Surrogate-model predictions

tetragonal tantalum arsenide (103)/rhombohedral gallium borate (10-11)
functional: ML-predicted r2SCAN+rVV10
remark: this method failed a lab check: work of separation
interfacial work of separation: 0.73 J m-2

V(110) on LaScO3(100) (orthorhombic perovskite structure)
functional: ML-predicted r2SCAN+rVV10
remark: this method failed a lab check: a work of adhesion's change between two substrates
interfacial work of separation: 2.49 J m-2

hexagonal technetium (10-10)/cubic barium stannate (110)
functional: ML-predicted r2SCAN+rVV10
remark: this method failed a lab check: work of separation
interfacial work of separation: 2.43 J m-2

cubic ScNi2 (100)/cubic molybdenum (110)
functional: ML-predicted r2SCAN+rVV10
interfacial work of separation: 4.08 J m-2

cubic terbium monotelluride (100)/tetragonal tin dioxide (100)
functional: ML-predicted r2SCAN+rVV10
remark: this method failed a lab check: work of separation
interfacial work of separation: 1.98 J m-2

tetragonal PdHg (101)/tetragonal lutetium orthovanadate (100)
functional: ML-predicted r2SCAN+rVV10
remark: this method failed a lab check: work of separation
interfacial work of separation: 0.55 J m-2

barium (110)/magnesium fluoride (100)
functional: ML-predicted r2SCAN+rVV10
remark: this method failed a lab check: a work of adhesion's change between two substrates
interfacial work of separation: 0.43 J m-2

hexagonal tantalum digermanide (10-10)/tetragonal protactinium (110)
functional: ML-predicted r2SCAN+rVV10
interfacial work of separation: 3.43 J m-2

iridium (001)/indium tantalate (−111)
functional: ML-predicted r2SCAN+rVV10
remark: this method failed a lab check: a work of adhesion's change between two substrates
interfacial work of separation: 1.81 J m-2

tetragonal dimolybdenum nitride (001)/cubic mercury polonide (100)
functional: ML-predicted r2SCAN+rVV10
interfacial work of separation: 2.3 J m-2

Cmcm Ta3N5(001) on Pnnm FeP2(001)
functional: ML-predicted r2SCAN+rVV10
interfacial work of separation: 2.22 J m-2

cubic PtIn2 (111)/cubic Cu3Au (111)
functional: ML-predicted r2SCAN+rVV10
interfacial work of separation: 2.03 J m-2